Surrogate-model predictions

We ran ML-r²SCAN on the crystalline Ti$_{3}$ZrC$_{4}$/amorphous HfO$_{2}$ interface (remark: a learned potential made the glass) and found that its unrelaxed W$_{sep}$ is 1.8 J/m^2.

When La3Ca on amorphous SiO2 is calculated with ML-r²SCAN (remark: a learned potential made the glass), the unrelaxed W$_{sep}$ is 3.1 J/m^2.

We ran ML-r²SCAN on the NiW/amorphous Al$_{2}$O$_{3}$ interface, with 2 interfacial O atoms per nm² (remark: a learned potential made the glass) and found that its unrelaxed W$_{sep}$ is 2.1 J/m^2.

We ran ML-r²SCAN on the AuY/amorphous SiO$_{2}$ interface (remark: a learned potential made the glass) and found that its unrelaxed W$_{sep}$ is 2.0 J/m^2.

When the largely disordered La$_{3}$Ru/amorphous ZrO$_{2}$ interface is calculated with ML-r²SCAN (remark: a learned potential made the glass), the unrelaxed W$_{sep}$ is 4.2 J/m^2.

We ran ML-r²SCAN on the TiZn/amorphous Al$_{2}$O$_{3}$ interface (remark: a learned potential made the glass) and found that its unrelaxed W$_{sep}$ is 1.8 J/m^2.

We ran ML-r²SCAN on GaRu on amorphous Al2O3 (remark: a learned potential made the glass) and found that its unrelaxed W$_{sep}$ is 0.8 J/m^2.

When the crystalline Pd$_{3}$Al/amorphous ZrO$_{2}$ interface, with 4.5 interfacial O atoms per nm² is calculated with ML-r²SCAN (remark: a learned potential made the glass), the unrelaxed W$_{sep}$ is 3.5 J/m^2.

We ran ML-r²SCAN on the Bi$_{3}$Zr/amorphous HfSiO$_{4}$ interface, with 4.5 interfacial O atoms per nm² (remark: a learned potential made the glass) and found that its unrelaxed W$_{sep}$ is 1.7 J/m^2.

When crystalline Sc3Hf on amorphous ZrO2 is calculated with ML-r²SCAN (remark: a learned potential made the glass), the unrelaxed W$_{sep}$ is 5.1 J/m^2.

We ran ML-r²SCAN on the SbTa/amorphous HfSiO$_{4}$ interface (remark: a learned potential made the glass) and found that its unrelaxed W$_{sep}$ is 0.1 J/m^2.

We ran ML-r²SCAN on the Pt$_{3}$Hf/amorphous HfO$_{2}$ interface (remark: a learned potential made the glass) and found that its unrelaxed W$_{sep}$ is 2.2 J/m^2.

When the largely disordered LaMo/amorphous ZrO$_{2}$ interface is calculated with ML-r²SCAN (remark: a learned potential made the glass), the unrelaxed W$_{sep}$ is 4.0 J/m^2.

We ran ML-r²SCAN on the HfTa/amorphous ZrO$_{2}$ interface, with 7 interfacial O atoms per nm² (remark: a learned potential made the glass) and found that its unrelaxed W$_{sep}$ is 3.3 J/m^2.

When the Bi$_{3}$Hf/amorphous HfO$_{2}$ interface is calculated with ML-r²SCAN (remark: a learned potential made the glass), the unrelaxed W$_{sep}$ is 1.0 J/m^2.

When the LaSb/amorphous SiO$_{2}$ interface is calculated with ML-r²SCAN (remark: a learned potential made the glass), the unrelaxed W$_{sep}$ is 1.3 J/m^2.

When the Ir$_{3}$Ta/amorphous SiO$_{2}$ interface is calculated with ML-r²SCAN (remark: a learned potential made the glass), the unrelaxed W$_{sep}$ is 1.0 J/m^2.

When the NiTa/amorphous HfO$_{2}$ interface, with 7 interfacial O atoms per nm² is calculated with ML-r²SCAN (remark: a learned potential made the glass), the unrelaxed W$_{sep}$ is 3.0 J/m^2.

When the crystalline FeZr/amorphous ZrO$_{2}$ interface, with 2 interfacial O atoms per nm² is calculated with ML-r²SCAN (remark: a learned potential made the glass), the unrelaxed W$_{sep}$ is 4.1 J/m^2.

When Be3Sb on amorphous SiO2 is calculated with ML-r²SCAN (remark: a learned potential made the glass), the unrelaxed W$_{sep}$ is 0.8 J/m^2.

When the W$_{3}$Zr/amorphous SiO$_{2}$ interface is calculated with ML-r²SCAN (remark: a learned potential made the glass), the unrelaxed W$_{sep}$ is 2.4 J/m^2.

We ran ML-r²SCAN on the IrRh/amorphous HfO$_{2}$ interface (remark: a learned potential made the glass) and found that its unrelaxed W$_{sep}$ is 1.8 J/m^2.

We ran ML-r²SCAN on Cd on amorphous Al2O3 with 4.5 O/nm² between them (remark: a learned potential made the glass) and found that its unrelaxed W$_{sep}$ is 2.7 J/m^2.

We ran ML-r²SCAN on the crystalline MoNb/amorphous Al$_{2}$O$_{3}$ interface (remark: a learned potential made the glass) and found that its unrelaxed W$_{sep}$ is 2.5 J/m^2.